# Surrogate-model predictions for possibly hypothetical materials

Q: What does ML-DFT-r2SCAN give for monoclinic scandium copper arsenide (Sc$_3$CuAs$_3$) [C2/m]?
A: The formation energy is -1.20 eV/atom.

Task: estimate the ML model of the study of a defect (r2SCAN+rVV10, against HSE06's band edges, with one trapped carrier's self-interaction removed) result for Cr$_{\mathrm{Mg}}$ in trigonal magnesium palladium hafnium bromide (Mg$_6$Pd$_5$HfBr$_{36}$) [P321] (remark: further charges may be stable).
Answer: defect's formation energy in mid-gap, under the growth that favours it 0.19 eV

Q: What does ML-DFT-r2SCAN give for melt-quenched amorphous lanthanum-hydrogen (69 at.% La and 31 at.% H, ρ = 2.146 g/cm³) (remark: a learned potential made the glass)?
A: The static dielectric constant is 17.0.

Q: What does ML-r2SCAN+rVV10 give for orthorhombic C$_{15}$H$_{12}$O$_4$ [P2$_1$2$_1$2]?
A: The hole mass is 9.2 m_e.